| Crystal | Symmetry | Method | Result |
|---|---|---|---|
| BaTl$_2$SnSe$_4$ | Cm | ML-r2SCAN and r2SCAN+rVV10 | high-frequency relative permittivity 7.27 |
| NaAg$_2$PO$_4$ | I$\bar{4}$2m | ML-r2SCAN | high-frequency relative permittivity 3.44 |
| LiSrB$_9$O$_{15}$ | R3c | ML-HSE06, on the structure from r2SCAN | optical dielectric constant ε$_∞$ calculated with HSE06 2.27 |
| ErBO3 | C2/c | ML-r2SCANh | high-frequency relative permittivity 3.32 |
| Ho2Mg2GeO7 | P-421m | ML-r2SCANh | high-frequency relative permittivity 3.23 |
| BaMgTi$_2$N$_4$ | P4mm | ML-HSE06 | high-frequency relative permittivity 6.59 |
| Cu4Si3CO12 | Cmce | ML-PBEsol+U | high-frequency relative permittivity 3.65 |
| Na$_3$Zn$_2$NbO$_6$ | Fddd | ML-r2SCAN | high-frequency dielectric constant ε$_∞$ (r2SCAN) 3.84 |
| Ra$_3$Ga$_3$TaSi$_2$O$_{14}$ | P321 | ML-HSE06 | high-frequency relative permittivity 3.21 |
| Ba$_2$Sr$_2$N$_2$O | P1 | ML-r2SCAN | high-frequency dielectric constant ε$_∞$ (r2SCAN) 6.39 |
| Y$_2$TeS$_2$ | Immm | ML-r2SCAN and r2SCAN+rVV10 | high-frequency relative permittivity 6.06 |
| FrZn(SO4)F | C2/c | ML-HSE06 | high-frequency relative permittivity 2.42 |
| Mn2TiO6 | Pnnm | ML-HSE06, on the structure from r2SCAN+U | high-frequency relative permittivity 7.56 |
| Li2Mn2W3TeO16 | P2 | ML-r2SCAN | high-frequency dielectric constant ε$_∞$ (r2SCAN) 5.16 |
| K$_7$Cu(Nb$_2$O$_7$)$_4$ | C2 | ML-HSE06, on the structure from r2SCAN | high-frequency relative permittivity 3.50 |
| CsMn | Pm-3m | ML-HSE06 | high-frequency relative permittivity 5.86 |
| Sr$_3$Ag$_2$Sc$_2$O$_5$S$_2$ | I4/mmm | ML-HSE06, on the structure from r2SCAN | optical dielectric constant ε$_∞$ calculated with HSE06 4.69 |
| ClF2HPb | P2_1/m | ML-HSE06 | high-frequency relative permittivity 3.37 |
| Al$_5$B$_6$Te$_3$P$_5$ | Ccce | ML-HSE06, on the structure from r2SCAN+D4 | optical dielectric constant ε$_∞$ calculated with HSE06 7.86 |
| OSe$_2$ | C2 | ML-r2SCANh | high-frequency relative permittivity 5.59 |
| Pb2TiO6 | P42/mnm | ML-HSE06 | high-frequency relative permittivity 5.67 |
| LaAlSi$_2$Se$_6$ | R3 | ML-r2SCAN | high-frequency dielectric constant ε$_∞$ (r2SCAN) 6.41 |
| Rb4ScPu3S8 | P42/nbc | ML-r2SCAN | high-frequency dielectric constant ε$_∞$ (r2SCAN) 5.38 |
| Be$_2$Si$_2$H$_2$S$_7$ | Ama2 | ML-r2SCAN | high-frequency dielectric constant ε$_∞$ (r2SCAN) 4.24 |
| NaSbTe$_2$ | R$\bar{3}$m | ML-r2SCAN | high-frequency relative permittivity 14.4 |
| Ge5Te2Se8 | P-1 | ML-r2SCAN | high-frequency dielectric constant ε$_∞$ (r2SCAN) 6.61 |
| ordered Na$_{0.25}$Li$_{0.75}$SiSbO$_5$ | R$\bar{3}$m | ML-HSE06 | high-frequency relative permittivity 2.86 |
| CuBe$_2$BS$_4$ | P$\bar{4}$2m | ML-r2SCAN | high-frequency dielectric constant ε$_∞$ (r2SCAN) 6.04 |
| Mg$_3$N$_2$ | R$\bar{3}$ | ML-HSE06 | high-frequency relative permittivity 4.89 |
| RbSr$_4$Sb$_3$O | I4/mcm | ML-r2SCAN and r2SCAN+rVV10 | high-frequency relative permittivity 6.56 |
| Ca$_3$Hf$_2$O$_7$ | P$\bar{4}$2$_1$m | ML-r2SCAN | high-frequency dielectric constant ε$_∞$ (r2SCAN) 3.84 |
| CaCu$_2$S$_2$ | Pnma | ML-HSE06 | high-frequency relative permittivity 6.99 |